# ML estimates for materials that may not exist (not calculations)

Q: What does ML-r2SCAN+U give for BaCrGe4O10 (P4/ncc)?
A: The conduction-band effective mass is 0.5 m₀.

Task: estimate the ML-r2SCAN+rVV10 result for SnS monolayer contacted by NbSe2.
Answer: ideal work of separation (unrelaxed) 0.4 J/m^2

Task: estimate the ML-r2SCAN+rVV10 result for a-Hf0.58Ta0.42Ox (remark: a learned potential made the glass).
Answer: formation energy per atom (E_form) -3.4 eV atom⁻¹

Task: estimate the ML-DFT (r2SCAN) result for a-Si0.44B0.25Y0.19Al0.12Ox (remark: a learned potential made the glass).
Answer: static relative permittivity εr 6.6

Task: estimate the ML-DFT (r2SCAN) result for InAu on a-HfO2 (remark: a learned potential made the glass).
Answer: work of separation W_sep without relaxation 0.6 J/m^2

Task: estimate the ML-HSE06 with spin–orbit coupling result for the interface of Ge0.84375Si0.15625 with Cd0.4375Mg0.5625S0.375Se0.625, pseudomorphic on InP(001) (remark: this method failed a lab check).
Answer: band offset CBM(second layer) − CBM(first layer) 0.2 eV

Task: estimate the ML-DFT (r2SCAN) result for NaHg5 (Pm).
Answer: direction-averaged coefficient of linear thermal expansion (CLTE) at room temperature 33 10⁻⁶/K

Task: estimate the ML-r2SCAN+U result for Mg2ZnCdC4O12 (P1) (at 300 K).
Answer: isotopically pure lattice thermal conductivity 4 W/mK

Task: estimate the ML-hybrid DFT (HSE06) result for a-Ga-Mg-O-N (cation ratio Ga:Mg = 83:17, N/(N+O) = 0.12) (remark: a learned potential made the glass).
Answer: predicted bandgap with tail states 3.6 eV

Q: What does an ML model of a dielectric-dependent hybrid with spin–orbit coupling give for the interface of β-Al0.25In0.5Ga1.25O3 with β-In0.25Al0.75GaO3, pseudomorphic on β-In2S3(010) (remark: this method failed a lab check)?
A: The band offset VBM(first layer) − VBM(second layer) is 0.1 eV.

Q: What does ML-DFT (r2SCAN) give for the (010) surface of Tl2OsO5 (P21/c)?
A: The γ_surf is 0.2 J/m^2.

Task: estimate the ML-r2SCAN+rVV10 result for amorphous In42Hf39Al19 oxide (remark: a learned potential made the glass).
Answer: formation energy per atom (E_form) -2.9 eV atom⁻¹

Task: estimate the ML-DFT (r2SCAN) result for BaMg5Au3 (Cmcm).
Answer: G-modulus 18 GPa

Task: estimate the ML-DFT (r2SCAN) result for LiY(BH4)4 (Cmcm).
Answer: hole eff. mass 2.7 m₀

Task: estimate the ML-DFT (r2SCAN) result for the Hf2Si/N-terminated diamond(001) interface.
Answer: interface energy 2.0 J/m^2

Q: What does ML-DFT (r2SCAN) give for a (111) slab of Ca5Pd6P6 (Pmma, no. 51)?
A: The work function is 3.6 eV.

Q: What does ML-r2SCAN with HSE06 band edges give for Ti on Sc's site in Ag3Sc3ZrS8 (R-3m) (in the growth that favours it most) (remark: further charges may be stable)?
A: The formation energy with the Fermi level at midgap is 0.5 eV.

Task: estimate the ML-r2SCAN+rVV10 result for CaBi2Sb (P4/mmm).
Answer: E_form -0.5 eV atom⁻¹

Q: What does ML-DFT (r2SCAN) give for a (010) slab of Ag5SbSe4 (Cmc21, no. 36)?
A: The ionization potential (IP) is 5.4 eV.

Q: What does ML-DFT (r2SCAN) give for MnRuGe (Pnma)?
A: The G-modulus is 63 GPa.

Q: What does ML-DFT (r2SCAN) give for a (021) slab of lanthanum(III) tungstate (La2W3O12) (C2/c, no. 15)?
A: The γ_surf is 0.5 J/m^2.

Task: estimate the ML-DFT (r2SCAN) result for Mn2Ga3Ni5Pd30 (P-6m2).
Answer: plasma frequency 3.9 eV

Q: What does ML-DFT (r2SCAN) give for NiPd2Ag3 (P-3m1, no. 164)?
A: The ħω_p (r²SCAN) is 5.4 eV.

Q: What does ML-DFT (r2SCAN) give for P3Hf2Te10 (P42/mnm)?
A: The bulk modulus is 18 GPa.

Q: What does ML-r2SCAN and r2SCAN+rVV10 give for Sn(SCN)2 (P-1)?
A: The high-frequency dielectric constant is 4.6.

Task: estimate the ML-DFT (r2SCAN) result for Sr6ZrO8 (Fm-3m, no. 225).
Answer: conduction-band effective mass 0.6 m₀

Q: What does ML-r2SCAN+rVV10 with HSE06 band edges give for rhombohedral AlF3(01-12) with a trigonal BaSb2O6(11-20) overlayer?
A: The band offset VBM(film) − VBM(substrate) is 2.3 eV.

Task: estimate the ML-DFT (r2SCAN) result for CaMg2Cl6 (P-31m, no. 162).
Answer: G-modulus 17 GPa

Task: estimate the ML-DFT (r2SCAN) result for a-GaHfOx (Ga:Hf = 87:13) (remark: a learned potential made the glass).
Answer: static relative permittivity εr 12

Task: estimate the ML-hybrid DFT (HSE06) result for RbLiNbOF5 (Pbcn).
Answer: predicted band gap Eg 6.6 eV

Task: estimate the ML-r2SCAN+rVV10 result for amorphous Si49Y36B15 oxide (remark: a learned potential made the glass).
Answer: mass density ρm 3.5 g/cc

Task: estimate the ML-DFT (r2SCAN) result for a (10-14) slab of YIrAl4Ge2 (R-3m, no. 166).
Answer: γ_surf 1.1 J/m^2